Surrogate-model predictions

wurtzite GaN, first-neighbour pair formed by substitutional Y on the Ga site and one Na atom in place of a host Ga atom
functional: surrogate HSE06
remark: shallow levels aren't counted
ε(0/-1) referenced to the valence band edge: 0.69 eV

monoclinic HfO2 in P21/c, extra Be atom between lattice sites adjacent to the C interstitial
functional: ML-HSE06
remark: shallow levels aren't counted
0/-2 ionization level above the VBM: 4.81 eV